Output of a DFT surrogate for known or invented materials.

Within ML-r2SCAN+rVV10, S3Sc2 in C2/m, monoclinic is found to have a universal anisotropy of 0.244.
Within ML-r²SCAN, GaIn3Zr12 in P4/mmm, tetragonal is found to have a universal anisotropy of 0.56.
LuAlF in P21/m was studied in ML-r²SCAN, where its universal anisotropy equals 0.79.
PdV5Zn3 in P63/mcm, hexagonal was studied in ML-r²SCAN, where its universal anisotropy equals 0.43.
Ge6SiSb in Pm-3 was studied in ML-r²SCAN, where its universal anisotropy equals 0.212.
Within ML-r²SCAN, Al7Ca16N8ScSn8 in P21/m, monoclinic is found to have a universal anisotropy of 0.143.
AgCa2Ge2 in Immm, orthorhombic was studied in ML-r²SCAN, where its universal anisotropy equals 0.258.
Within ML-r2SCAN+rVV10, AuIn2S4 in P-42m is found to have a universal anisotropy of 2.84.